Estimated by a model fitted to DFT

With ML-predicted r2SCAN+rVV10, we obtain for C49 ZrSi2(001) on a cubic Y2Ti2O7(100) substrate (remark: this method failed a lab check: work of separation) an ideal work of separation of 1.16 J m⁻². Calculations on hexagonal MoP(10-10) on a hexagonal close-packed Os(10-10) substrate with ML-predicted r2SCAN+rVV10 yield an ideal work of separation of 4.12 J m⁻². With ML-predicted r2SCAN+rVV10, we obtain for hexagonal WC(10-10) on an orthorhombic CaCl2(100) substrate (remark: this method failed a lab check: work of separation) an ideal work of separation of 0.21 J m⁻². With ML-predicted r2SCAN+rVV10, we obtain for cubic CaO(100) on a stannite-type Ag2ZnSnS4(001) substrate an ideal work of separation of 0.72 J m⁻². Calculations on A15 Nb3Te(111) on a rhombohedral Ge4As2Te7(0001) substrate with ML-predicted r2SCAN+rVV10 (remark: this method failed a lab check: work of separation) yield an ideal work of separation of 2.74 J m⁻². Calculations on hexagonal NbSi2(10-10) on an α-CaF2(110) substrate with ML-predicted r2SCAN+rVV10 (remark: this method failed a lab check: work of separation) yield an ideal work of separation of 0.97 J m⁻². With ML-predicted r2SCAN+rVV10, we obtain for Cu3Au-type HfIr3(111) on a cubic ZrRh3(100) substrate an ideal work of separation of 4.87 J m⁻². With ML-predicted r2SCAN+rVV10, we obtain for body-centered cubic Li(110) on a hexagonal BaAgP(10-12) substrate (remark: this method failed a lab check: work of separation) an ideal work of separation of 1.12 J m⁻².